ML estimates

Q: What does ML-r2SCAN+rVV10 give for GaAsTe [Pnma] (at 300 K)?
A: The k$_L$ (no isotope scattering) is 6.9 W/mK.

Q: What does ML-r²SCAN give for Ca$_3$MgPtO$_6$ [R$\bar{3}$c] (at 300 K)?
A: The k$_L$ (no isotope scattering) is 4.5 W/mK.

Q: What does ML-r²SCAN give for Gd$_6$MoO$_{12}$ [R$\bar{3}$] (at 300 K)?
A: The k$_L$ (no isotope scattering) is 3.4 W/mK.

Task: estimate the ML-r²SCAN result for Na$_4$LiIO$_6$ [I$\bar{4}$2m] (at 300 K).
Answer: k$_L$ (no isotope scattering) 2.40 W/mK

Task: estimate the ML-r2SCAN+rVV10 result for SnInAlSe4 [I-4] (at 300 K).
Answer: k$_L$ (no isotope scattering) 1.21 W/mK

Task: estimate the ML-r²SCAN result for RaBeZn$_2$S$_4$ [I$\bar{4}$2m].
Answer: isotopically pure average lattice thermal conductivity at room temperature (r2SCAN, BTE) 3.7 W/mK

Task: estimate the ML-r²SCAN result for KNa2SiRu2F9 [P21] (temperature: 300).
Answer: isotopically pure average lattice thermal conductivity at room temperature (r2SCAN, BTE) 0.81 W/mK

Q: What does ML-r2SCAN+rVV10 give for Ba3Al2Se6 [I4/mmm] (at 300 K)?
A: The k$_L$ (no isotope scattering) is 1.98 W/mK.

Q: What does ML-r²SCAN give for CuNiO$_2$ [I4$_1$/amd] (at 300 K)?
A: The k$_L$ (no isotope scattering) is 24.7 W/mK.

Task: estimate the ML-r2SCAN+U result for Ra$_2$NbVO$_6$ [I4/mmm] (at 300 K).
Answer: k$_L$ (no isotope scattering) 7.1 W/mK

Q: What does ML-r²SCAN give for Zr3TcSn3O14 [Cm] (at 300 K)?
A: The k$_L$ (no isotope scattering) is 13.2 W/mK.

Q: What does ML-r²SCAN give for ordered Cd$_{0.25}$Zn$_{1.75}$As$_2$O$_7$ [P1] (temperature: 300)?
A: The isotopically pure average lattice thermal conductivity at room temperature (r2SCAN, BTE) is 1.46 W/mK.

Q: What does ML-r²SCAN give for lanthanum gallate (LaGaO$_3$) [Pnma]?
A: The isotopically pure average lattice thermal conductivity at room temperature (r2SCAN, BTE) is 5.0 W/mK.

Task: estimate the ML-r²SCAN result for BaCa$_6$Cr$_2$P$_4$O$_{20}$ [Immm] (at 300 K).
Answer: k$_L$ (no isotope scattering) 2.32 W/mK

Q: What does ML-r2SCAN+rVV10 give for Cd40Sb5As5I12N10Cl8 [P-1]?
A: The isotopically pure average lattice thermal conductivity at room temperature (r2SCAN, BTE) is 0.47 W/mK.

Task: estimate the ML-r2SCAN+rVV10 result for AgInSnO$_4$ [I$\bar{4}$].
Answer: isotopically pure average lattice thermal conductivity at room temperature (r2SCAN, BTE) 1.37 W/mK